crystal  functional  interfacial energy σ [J/m2]
Y5Si3/ZnSe(001) interface  ML-DFT-r2SCAN  -1.43
V3Ir/β-Ga2O3(001) interface  ML-DFT-r2SCAN  0.64
Ti2Ga/GaSb(110) interface  ML-DFT-r2SCAN  0.77
TaIr3/GaSb(001) interface  ML-DFT-r2SCAN  1.22
GdSi on ZnO(10-10)  ML-DFT-r2SCAN  -2.17
ZrNi/AlP(001) interface  ML-DFT-r2SCAN  0.01
VPd3/Si(001) interface, with interfacial Ir  ML-DFT-r2SCAN  -0.69
YIr/O-terminated diamond(110) interface  ML-DFT-r2SCAN  -2.74
Be5Au/Ge(110) interface  ML-DFT-r2SCAN  0.96
RuB2 on CdZnTe2(001)  ML-DFT-r2SCAN  1.58
CaMg2 on AlN(0001)  ML-DFT-r2SCAN  1.41
ZrRuSi on CdZnTe2(110)  ML-DFT-r2SCAN  0.93
PtBi2 on 4H-SiC(000-1)  ML-DFT-r2SCAN  1.22
Sr/GaN(0001) interface  ML-DFT-r2SCAN  0.61
Sr5Ge3/3C-SiC(001) interface  ML-DFT-r2SCAN  1.55
HfGa3/CdS(000-1) interface  ML-DFT-r2SCAN  0.21
Ta2Co/Si(110) interface  ML-DFT-r2SCAN  0.26
YAu/β-Ga2O3(100) interface  ML-DFT-r2SCAN  -4.23
ScPd3/AlGaN2(0001) interface  ML-DFT-r2SCAN  1.17
RuO2/GaSb(110) interface  ML-DFT-r2SCAN  -2.21
NbAu2/SiGe(110) interface  ML-DFT-r2SCAN  0.97
TaSn2/AlAs(110) interface  ML-DFT-r2SCAN  1.06
VB2/InGaP2(110) interface  ML-DFT-r2SCAN  1.53
Hf2Pd/AlAs(001) interface  ML-DFT-r2SCAN  0.54